# Approximate values from a learned model for possibly hypothetical materials (not calculations)

ML-r²SCAN gives Rh3Sr4W5 in C2/m an imaginary part of the interband dielectric function at 1.5 eV of 21.
ML-r²SCAN+U gives Cu2NiV2O8 in C2/m a minimum lattice contribution to the thermal conductivity of 1.4 W/m-K.